Estimates, from a fitted model

Table. ML-estimated transverse acoustic velocity [km/s].
HfSiS3 is 2.28
KSbPd is 1.66
Cr1.8216Bi0.1584Se3 is 2.35
Na3BSe3 is 1.75
Ba0.92Ni4Sb10.7Sn1.3 is 2.40
Zr1.064Gd0.056Ir0.98Sb0.9 is 2.48
Nb0.9Dy0.1FeSb [F-43m] is 3.09
Ru0.06Mg1.94Si0.44Sn0.55Bi0.01 is 3.48